Surrogate-model predictions for real and hypothetical materials (not simulated directly).

We ran ML-r2SCAN+rVV10 on Pb(111) on MoSi2(110) (molybdenum disilicide type) (remark: this method failed a lab check) and found that its W_sep is 1.5 J m-2.

We ran ML-DFT-HSE06 on the (10-10) facet of ScCF6 (space group R-3) (from the bulk band edges) and found that its VBM depth below vacuum is 10.5 eV.

We ran ML-DFT-HSE06 on Ca2LaCuF8 (space group I4/mmm) and found that its estimated energy gap is 3.8 eV.

When Cu2O3 (space group R-3c) is calculated with ML-r2SCAN+U, the bulk modulus B is 206 GPa.

We ran ML-r2SCAN+U on the interchange of one Ce atom and one Fe atom in CeFeN3 (space group Pnma) (charge: 0) and found that its defect formation energy E_form of a closely spaced antisite pair is 3.8 eV.

We ran ML-DFT-r2SCAN on CdZr2O2 (space group I4/mmm) and found that its electrical resistivity at 300 K is 36 μΩ-cm.

When NiSi2 on top of β-Ga2O3(010) is calculated with ML-DFT-r2SCAN, the energy per unit interface area is 0.8 J m-2.

When Li11RhZn4 (space group Pmn2_1) is calculated with ML-DFT-r2SCAN, the G is 12 GPa.

When Ta2MnIn2Fe7 (space group Imm2) is calculated with ML-DFT-r2SCAN, the G is 75 GPa.

When InRu12Pt6Rh12 (space group P-1) is calculated with ML-DFT-r2SCAN, the bulk modulus B is 291 GPa.

When monolayer WS2 on Mg(0001) is calculated with ML-r2SCAN+rVV10 with HSE06 band edges (remark: this method failed a lab check), the barrier height Φ_Bn is 0.4 eV.

We ran ML-DFT-r2SCAN on TiNiOsO5 (space group P3) and found that its estimated energy gap is 0.1 eV.

When the (118) facet of ZrPdPtZn (space group I-4m2) is calculated with ML-DFT-PBEsol, the surface formation energy is 1.9 J m-2.

When hexagonal Sr(0001)/cubic LuNiSb(110) is calculated with ML-r2SCAN+rVV10 with HSE06 band edges (remark: this method failed a lab check), the barrier height Φ_Bn is 0.3 eV.

We ran ML-DFT-r2SCAN on the (01-1) facet of β-BiNbO4 (from the bulk band edges) and found that its VBM depth below vacuum is 7.0 eV.

When CaLaScSe4 (space group R3m) is calculated with ML-r2SCAN and r2SCAN+rVV10, the ε(0) is 19.

When cubic HfO2(110)/D03 LaMg3(100) is calculated with ML-r2SCAN+rVV10 (remark: this method failed a lab check), the W_sep is 1.7 J m-2.

We ran ML-r2SCAN+rVV10 on Ba2CaAs2 (space group R-3m) and found that its G is 12 GPa.

When AuCu3 on top of CdSe(000-1) is calculated with ML-r2SCAN with HSE06 band edges (remark: this method failed a lab check), the barrier height Φ_Bn is 0.1 eV.

We ran ML-r2SCAN with HSE06 band edges on Pd2Ga on top of Si(110), with Al segregation (remark: this method failed a lab check) and found that its barrier height Φ_Bn is 0.6 eV.

We ran ML-DFT-r2SCAN on Sn3CaS4 (space group I-43m) (remark: without LO-TO splitting) and found that its highest phonon wavenumber at q = 0 (without LO–TO splitting) is 242 cm-1.

When the orthorhombic GdScO3(110)/cubic SrTiO3(110) heterojunction is calculated with ML-r2SCAN+rVV10 with HSE06 band edges (remark: 4f levels left out), the valence-band offset (GdScO3 minus SrTiO3) is -0.1 eV.

When Ca3Pd4Sc3Te14 (space group R3m) is calculated with ML-r2SCAN+rVV10, the G is 15 GPa.

We ran ML-DFT-HSE06 on Mg6Pd5O15 (space group R32) and found that its electronic dielectric constant is 5.6.